Q: What does ML-DFT-r2SCAN give for Au2BaSn4 (space group P42/mnm)?
A: The estimated bandgap energy is 0.00 eV.

Q: What does ML-r2SCAN+rVV10 give for CdTcO3F3 (space group P21)?
A: The estimated bandgap energy is 2.98 eV.

Q: What does ML-DFT-r2SCAN give for ordered SrLaScMnTe2.5S2.5 (space group Iba2)?
A: The estimated bandgap energy is 1.07 eV.

Q: What does ML-DFT-r2SCAN give for Ba24Bi15O64S (space group R3m)?
A: The estimated bandgap energy is 0.07 eV.